Estimates for ideal, clean interfaces

[ML-predicted r2SCAN+rVV10] ScB12 (100) on a K3OI (100) substrate (remark: this method failed a lab check: work of separation): W_sep = 2.32 J m⁻²
[ML-predicted r2SCAN+rVV10] Pm-3m LaPb3(111) on Cmcm YGe3(001): W_sep = 1.4 J m⁻²
[ML-predicted r2SCAN+rVV10] SnSe (100) [Pnma] on a K2Pt (111) substrate: W_sep = 0.64 J m⁻²
[ML-predicted r2SCAN+rVV10] PdTe (10-11) on a Zr2N2S (0001) substrate (remark: this method failed a lab check: work of separation): W_sep = 0.73 J m⁻²
[ML-predicted r2SCAN+rVV10] YMg (110) on a NiTe2 (0001) substrate: W_sep = 2.08 J m⁻²
[ML-predicted r2SCAN+rVV10] Nb4O5 (201) on a bcc W (110) substrate: W_sep = 3.16 J m⁻²
[ML-predicted r2SCAN+rVV10] Cu2HgSiS4 (110) on a TbPO4 (100) substrate: W_sep = 0.36 J m⁻²
[ML-predicted r2SCAN+rVV10] Ti3Al (0001) on a BaMg2As2 (0001) substrate (remark: this method failed a lab check: work of separation): W_sep = 1.59 J m⁻²
[ML-predicted r2SCAN+rVV10] Fm-3m La(111) on Pmc21 InGaN2(010) [wurtzite (10-10)] (remark: this method failed a lab check: work of separation): W_sep = 3.08 J m⁻²
[ML-predicted r2SCAN+rVV10] PtSi (101) on a TaIr3 (110) substrate: W_sep = 4.6 J m⁻²
[ML-predicted r2SCAN+rVV10] CoPt (101) on a WS2 (0001) substrate (remark: this method failed a lab check: work of separation): W_sep = 0.99 J m⁻²
[ML-predicted r2SCAN+rVV10] SrAg5 (0001) on a Na3P (0001) substrate (remark: this method failed a lab check: work of separation): W_sep = 0.85 J m⁻²
[ML-predicted r2SCAN+rVV10] LiI (110) on a Tb2O2Te (103) substrate: W_sep = 0.55 J m⁻²
[ML-predicted r2SCAN+rVV10] Ti3AlC (100) on a Sr2Nb5O9 (001) substrate: W_sep = 3.53 J m⁻²
[ML-predicted r2SCAN+rVV10] rhombohedral Ga2O3 (01-12) on a ZnSiN2 (010) substrate: W_sep = 3.4 J m⁻²
[ML-predicted r2SCAN+rVV10] Pt3Sn (111)/MoN-ended δ-MoN-type MoN (11−20) stack (remark: this method has passed no lab check, and failed one on pairs that react): W_sep = 2.9 J m⁻²